## B₃Ca₃GeLi₃O₁₁ (space group C2/c)
ML-DFT-r2SCAN results
C44: 50.3 GPa

## HfN₄Si₂ (space group Pnma)
ML-DFT-r2SCAN results
C44: 136.0 GPa

## Bi₃O₄PuRh₄Sb₄ (space group P4/nmm)
ML-DFT-r2SCAN results
C44: 25.2 GPa

## CsRh5S8 (space group I4/mmm)
ML-DFT-r2SCAN results
C44: 30.5 GPa

## hafnium phosphide HfP₄ (space group C2/c)
ML-DFT-r2SCAN results
C44: 58.6 GPa

## Ti₃HfPt₈ intermetallic (space group R3m)
ML-DFT-r2SCAN results
C44: 87.3 GPa

## Co₆PtCu intermetallic (space group Fm3̄m)
ML-DFT-r2SCAN results
C44: 132.5 GPa

## CaRh₂Sn₂ intermetallic (space group P4/nmm)
ML-DFT-r2SCAN results
C44: 23.6 GPa

## copper indium titanium oxide CuIn₂TiO₆ (space group P1̄)
ML-r2SCAN+U results
C44: 56.7 GPa

## Pt₂CuZn₅ intermetallic (space group I4/mmm)
ML-DFT-r2SCAN results
C44: 75.9 GPa

## CrPt₆Bi intermetallic (space group P4/mmm)
ML-DFT-r2SCAN results
C44: 45.9 GPa

## F₁₀O₅Ti₆ (space group C2)
ML-r2SCAN+rVV10 results
C44: 42.8 GPa

## rhodium zinc boride Rh₆Zn₂B (space group Fm3̄m)
ML-DFT-r2SCAN results
C44: 102.7 GPa

## dysprosium chromium germanide DyCr₂Ge₂ (space group I4/mmm)
ML-DFT-r2SCAN results
C44: 66.8 GPa

## HfPt₅Zn₄ intermetallic (space group P4/mmm)
ML-DFT-r2SCAN results
C44: 89.1 GPa

## niobium manganese ruthenium silicide NbMnRuSi (space group F4̄3m)
ML-DFT-r2SCAN results
C44: 118.6 GPa

## MnPt₂Zn₈ intermetallic (space group Immm)
ML-DFT-r2SCAN results
C44: 60.0 GPa

## AsRb₄Se₂Te (space group Cmmm)
ML-r2SCAN+rVV10 results
C44: 6.7 GPa

## BaO₁₄P₄Zr₂ (space group C2/c)
ML-r2SCAN+U results
C44: 42.9 GPa

## AlAs₂Cu₅MnPd (space group Pmmm)
ML-DFT-r2SCAN results
C44: 41.9 GPa

## magnesium manganese aluminum germanide MgMn₂AlGe₂ (space group P4mm)
ML-DFT-r2SCAN results
C44: 41.5 GPa

## Co₃IrOs₉TaTi₄ (space group Amm2)
ML-DFT-r2SCAN results
C44: 161.7 GPa

## Sc₄Fe₃Zr intermetallic (space group R3̄m)
ML-DFT-r2SCAN results
C44: 26.2 GPa

## SrIr₅ intermetallic (space group P6/mmm)
ML-DFT-r2SCAN results
C44: 94.8 GPa

## AgHfCu4 (space group Cmmm)
ML-DFT-r2SCAN results
C44: 61.5 GPa

## copper rhodium selenide CuRh₂Se₄ (space group Fd3̄m)
ML-DFT-r2SCAN results
C44: 28.5 GPa

## strontium copper silicide SrCu₂Si₂ (space group I4/mmm)
ML-DFT-r2SCAN results
C44: 71.5 GPa

## AgRhSe2 (space group P21/m)
ML-DFT-r2SCAN results
C44: 7.4 GPa

## TiAl₁₆Ga₁₀Ir₄ intermetallic (space group R3m)
ML-DFT-r2SCAN results
C44: 53.7 GPa

## B₂Li₃LuO₆ (space group P2₁/c)
ML-DFT-r2SCAN results
C44: 48.2 GPa

## Sc2Ge4O9 (space group Cc)
ML-r2SCAN+U results
C44: 48.5 GPa

## Bi₃Ga₃O₁₀Se₃Sr₂ (space group P1)
ML-DFT-r2SCAN results
C44: 26.8 GPa